ML estimates for real and hypothetical materials (not calculations).

Calculations on a Td-WTe2 contact to 1L-h-BN with ML-r2SCAN+rVV10 with HSE06 band edges (remark: this method failed a lab check) yield an electron barrier of 3.49 eV.